Predictions of a model fitted to DFT for materials that may not exist

We ran ML-r2SCAN on the (001) surface of orthorhombic YbNiGa (space group Pnma, orthorhombic) and found that its surface energy per unit area is 1.4 J/m2.
We ran ML-r2SCAN on the (201) surface of orthorhombic DyRhSi (space group Pnma, orthorhombic) and found that its surface energy per unit area is 1.6 J/m2.
When the (111) surface of orthorhombic Li2SmBiS6 (space group Amm2, orthorhombic) is calculated with ML-r2SCAN, the surface energy per unit area is 0.4 J/m2.
We ran ML-r2SCAN on the (100) surface of orthorhombic Sr4BaTa3O12 (space group Cmmm, orthorhombic) and found that its surface energy per unit area is 0.8 J/m2.
When the (10-14) surface of hexagonal CaSiTi (space group P63/mmc, hexagonal) is calculated with ML-r2SCAN, the surface energy per unit area is 1.0 J/m2.
When the (100) surface of orthorhombic Ba3HgO4 (space group Pmmn, orthorhombic) is calculated with ML-r2SCAN+rVV10, the surface energy per unit area is 0.5 J/m2.
When the (0001) surface of K3Np3HfS8 (space group R-3m) is calculated with ML-r2SCAN, the surface energy per unit area is 0.4 J/m2.
When the (131) surface of orthorhombic LaCoN2 (space group Fmm2, orthorhombic) is calculated with ML-r2SCAN+rVV10, the surface energy per unit area is 1.4 J/m2.
When the (211) surface of tetragonal Sc2RuBi (space group P4/mmm, tetragonal) is calculated with ML-r2SCAN, the surface energy per unit area is 0.9 J/m2.
When the (001) surface of monoclinic Na2Tl2IrO6 (space group C2/m, monoclinic) is calculated with ML-r2SCAN, the surface energy per unit area is 0.5 J/m2.
When the (10-12) surface of hexagonal ScPtSi (space group P-62c, hexagonal) is calculated with ML-r2SCAN, the surface energy per unit area is 1.7 J/m2.
When the (100) surface of tetragonal Y3Ru2Ir (space group P4/mmm, tetragonal) is calculated with ML-r2SCAN, the surface energy per unit area is 1.9 J/m2.
When the (021) surface of orthorhombic Lu2Fe2AuSi5 (space group Ibam, orthorhombic) is calculated with ML-r2SCAN, the surface energy per unit area is 1.4 J/m2.
When the (110) surface of Sn8Ce2O (space group C2/m) is calculated with ML-r2SCAN, the surface energy per unit area is 0.6 J/m2.
When the (110) surface of orthorhombic ZnZr6S4 (space group Cmcm, orthorhombic) is calculated with ML-r2SCAN+rVV10, the surface energy per unit area is 1.5 J/m2.
We ran ML-r2SCAN on the (001) surface of tetragonal Mo5Si3 (pentamolybdenum trisilicide) (space group I4/mcm, tetragonal) and found that its surface energy per unit area is 2.4 J/m2.
When the (312) surface of tetragonal Al4ScN5 (space group I-4, tetragonal) is calculated with ML-r2SCAN, the surface energy per unit area is 2.3 J/m2.
When the (11-22) surface of hexagonal CsTi2PuS6 (space group P63/mcm, hexagonal) is calculated with ML-r2SCAN, the surface energy per unit area is 0.3 J/m2.
When the (010) surface of AgMgIn2V3O12 (space group C2/c) is calculated with ML-PBEsol, the surface energy per unit area is 0.6 J/m2.
When the (0001) surface of rhombohedral Ba8Pt3Ag (space group R-3m, rhombohedral) is calculated with ML-r2SCAN+rVV10, the surface energy per unit area is 0.3 J/m2.
We ran ML-r2SCAN on the (100) surface of triclinic CuCa7(O2)8 (space group P1, triclinic) and found that its surface energy per unit area is 0.6 J/m2.
We ran ML-r2SCAN+rVV10 on the (10-1) surface of C10H11NTe (space group P-1) and found that its surface energy per unit area is 0.1 J/m2.
We ran ML-r2SCAN on the (101) surface of LiSm2RuO6 (space group C2) and found that its surface energy per unit area is 1.2 J/m2.
When the (0001) surface of rhombohedral TlBi3S2I6 (space group R-3m, rhombohedral) is calculated with ML-r2SCAN+rVV10, the surface energy per unit area is 0.1 J/m2.